README: all listed values are machine-learned estimates of what the stated method would give and should not be cited as calculations or measurements. Some random noise has been added.

In this work, the relaxed separation energy per unit area for a film of CoAl(110) on Ta-ended tungsten carbide-type TaN(10-11) with B at 1/3 monolayer coverage at the interface (remark: not checked against measurements) at the ML-predicted r2SCAN level is 4.3 J/m2.
Checked the ML-predicted r2SCAN work of separation (relaxed, with the impurity staying on whichever surface gives the lower energy) for Re-ended ReB2(0001) (rhenium diboride structure) covered first with 0.55 ML of Ti and then with Pt(001) (remark: not checked against measurements) and got 4.5 J/m².
Density functional theory with ML-predicted r2SCAN+rVV10 puts the relaxed work of separation (impurity left on the energetically preferred surface) for Ru(0001) on baryte-type BaSO4(100) with 11.0 atoms of N per square nanometre trapped beneath the film (remark: this method failed a lab check: a work of adhesion's change between two substrates) at 0.6 J/m2.
At the ML-predicted r2SCAN level, the relaxed interfacial work of separation for the Nb(110)/B-type pentoxide-type Nb2O5(111) stack with a sheet density of 1.1e15 B atoms per cm² between the layers (remark: not checked against measurements) is about 1.0 J/m2.
The ML-predicted r2SCAN+rVV10 value of the relaxed separation work for Ag(111) in contact with baddeleyite-type HfO2(001) across an interface containing F at a coverage of 0.40 ML (remark: this method failed a lab check: a work of adhesion's change between two substrates) is about 1.6 J/m2.
The entry for an interface holding N at 7.2 atoms per nm² between Rh(111) and delafossite-type PtCoO2(01-12) (remark: this method has passed no lab check, and failed one on pairs that react) records the ML-predicted r2SCAN+rVV10 relaxed separation work as 1.57 J/m².
Note on NiAl(110) on Si-ended 312 MAX-type Ti3SiC2(0001) with Al at 2.2 atoms per nm² between them (remark: this method has passed no lab check, and failed one on pairs that react): impurity-modified work of separation with ML-predicted r2SCAN+rVV10 is 2.89 J/m2.
For the relaxed interfacial work of separation for a layer of Cr(110) on a substrate of TaC(110) (rock salt structure) with 5.9 N atoms per square nanometre sandwiched between them (remark: not checked against measurements), the ML-predicted r2SCAN value is about 3.61 J/m2.
ML-predicted r2SCAN+rVV10 puts the interfacial work of separation for a layer of Rh(111) on a substrate of α-cristobalite-type SiO2(101) with N at 0.33 monolayer coverage sandwiched between them (remark: this method failed a lab check: a work of adhesion's change between two substrates) at 0.5 J/m2.
For the relaxed work of adhesion of an overlayer of Ag(111) on baddeleyite-type HfO2(001) with 6.3e14 atoms/cm² of B at the buried interface (remark: this method failed a lab check: a work of adhesion's change between two substrates), ML-predicted r2SCAN+rVV10 yields 1.0 J/m².
Property: interfacial work of separation; system: Re(0001) on monoclinic tungsten trioxide-type WO3(010) with 13.5 atoms/nm² of B where the two meet (remark: not checked against measurements); ML-predicted r2SCAN value: about 0.4 J/m2.
Note that the ML-predicted r2SCAN separation energy per unit area (after relaxation, impurity kept on the side that minimizes the energy) for the W(110)/Ta-ended TaN(10-12) (tungsten carbide structure) stack with Mn at a dose of 1.2e15 cm^-2 between the layers (remark: not checked against measurements) is about 6.2 J/m2.
For a system consisting of a layer of Mg(0001) on a substrate of V-ended A15-type V3Si(001) with 3.7 H atoms per square nanometre sandwiched between them (remark: not checked against measurements), the ML-predicted r2SCAN relaxed work of separation (cost per unit area of detaching the film, with the impurity on the more favourable face) is 1.58 J/m2.
